Estimates, from a fitted model

Columns: ML-estimated Debye temperature θ_D [K]; ML-estimated point of fusion [kelvin]; ML-estimated thermal conductivity [W/(cm K)]; ML-estimated volume per atom [Å³ per atom]
La0.2Sc0.8N0.94: 661, 2665, 0.062, 12.77
hexagonal LaSi2Ir3 (space group P6/mmm): 382, 2383, 0.261, 16.55
Tb0.4Nd0.6FeSi: 330, 1691, 0.052, 18.39
FeSi4: 674, 1333, 0.105, 13.75
cubic Sn4Cu3YO12 (space group Im-3): 529, 1765, 0.0443, 11.13
Os2InAs2: 236, 1468, 0.080, 17.44
Pr3O4Pt3: 271, 2053, 0.078, 16.61
LiMn2Se2: 238, 1430, 0.0307, 21.0
Co0.73Mn0.27: 466, 1658, 0.52, 11.70
Pd3Se4: 211, 998, 0.077, 20.2
tetragonal B1.8Mo5P1.2 (space group I4/mcm): 490, 2316, 0.233, 12.47
SeCu6Ge6: 322, 868, 0.198, 15.95
Ru0.9Ag0.1: 472, 2193, 0.66, 13.99
Sn2Ni6Zn2Ca3As10: 283, 1199, 0.123, 18.82
Ni0.03Be0.97: 1172, 1670, 0.89, 8.25
Zr2.31Pd2Sn0.69: 250, 1721, 0.075, 18.99
Cu5La3: 192, 1035, 0.172, 21.8
Mn2.527Fe0.133Rh5B2: 360, 1666, 0.136, 12.20
InK3As2: 193, 991, 0.0127, 33.2
As7W3: 376, 1725, 0.088, 17.04
Y2Al: 292, 1398, 0.061, 26.6
Ge2Mn3O6 (space group P-31c): 443, 1508, 0.0387, 12.23
BiCs: 98.6, 841, 0.0069, 47.6
CeB2: 547, 2476, 0.318, 12.76
Sr0.69Yb0.31Pb3: 133, 957, 0.161, 30.5
In2Pd2Na: 217, 1067, 0.484, 20.3
Sr2CuAlGe2 (space group Cmce): 294, 1259, 0.0187, 23.9
tetragonal FeRbP (space group P4/nmm): 236, 1159, 0.051, 24.8
Y3O2: 401, 2271, 0.104, 17.70
CdTaS2: 219, 1459, 0.082, 19.69
In3RhEu: 190, 1243, 0.145, 23.2
TaTiY: 228, 1737, 0.122, 22.1